| crystal | space group | case | method | remark | result |
|---|---|---|---|---|---|
| ordered Zr0.25Ti0.75O2 | P21/c, no. 14 | zirconium self-interstitial (Zr_i), Δμ at the growth limit of lowest defect ΔHf | ML-r2SCAN with HSE06 band edges | further charges may be stable | formation energy with Fermi level in mid gap -1.03 eV |
| Pd(100)/1L-α-In2Se3 (octahedral In down) contact | - | - | ML-r2SCAN+rVV10 with HSE06 band edges | this method failed a lab check | electron barrier -0.15 eV |
| Ni3WO6 | Fm-3m, no. 225 | - | ML-r2SCAN | - | electronic permittivity by r2SCAN 5.44 |
| Fm-3m MgS(100) on R3m MoS2(0001) | - | - | ML-r2SCAN+rVV10 with HSE06 band edges | - | valence offset (film less substrate) -0.28 eV |